formula  symmetry  system  functional  result
Zr3BP  Cmcm  -  ML-r2SCAN  absorption of a small sphere in water (700 to 1350 nm) 5.68 μm²/μm³
Ho4Hg  I4/m  -  ML-r2SCAN  interband ε2 (5 eV) 4.69
Cu3Ga  Pm-3n  -  ML-r2SCAN  longitudinal sound speed 4.85 km/s
InAsO4  C2/m, monoclinic  at 300 K  ML-r2SCAN+rVV10  frequency below which heat is carried (50%) 56.9 cm-1
SrPdSb3  I4mm, tetragonal  -  ML-r2SCAN  hydrostatic bulk modulus 61 GPa
CaSc4Cu2  P42/mnm, tetragonal  -  ML-r2SCAN  Young's modulus 64 GPa
Nb2Pd3Ag  Pmm2, orthorhombic  -  ML-r2SCAN  reflectance (633 nm) 56.6 %
TiTaN2  P4/mmm  -  ML-r2SCAN  interband ε2 (0.5 eV) 31.5